# Approximate values from a learned model for possibly hypothetical materials

We ran ML-r2SCAN+rVV10 on triclinic KHg2RuBr8 [P-1] and found that its volumetric mass density is 5.34 g/cc.